# Machine-learning estimates for real and hypothetical materials (not calculations)

crystal, space group, functional, modulus of elasticity [GPa]
Ir2Ti2Sr, "I4/mmm, No. 139", ML-r2SCAN, 99
Sr4Al6Pb2Se15, P2/m, ML-r2SCAN, 53